Crystal; Method; Remark; Electron injection barrier [eV]
monolayer HfS2 on IrO2(110); ML-r2SCAN+rVV10 with HSE06 band edges; this method failed a lab check; 0.98
monolayer SnSe2 on ZrN(100); ML-r2SCAN+rVV10 with HSE06 band edges; this method failed a lab check; 0.00
monolayer h-BN on VS2; ML-r2SCAN+rVV10 with HSE06 band edges; this method failed a lab check; 3.99
monolayer MoSi2N4 on As(0001); ML-r2SCAN+rVV10 with HSE06 band edges; this method failed a lab check; 0.87
ML SnS2 in contact with Al(100); ML-r2SCAN+rVV10 with HSE06 band edges; this method failed a lab check; 0.71
ML BiOCl in contact with WSi2(110); ML-r2SCAN+rVV10 with HSE06 band edges; this method failed a lab check; -0.42
ML α-In2Se3 (octahedral In down) in contact with ZrTe2; ML-r2SCAN+rVV10 with HSE06 band edges; this method failed a lab check; -0.11
ML MoTe2 in contact with Mo(110); ML-r2SCAN+rVV10 with HSE06 band edges; this method failed a lab check; 0.65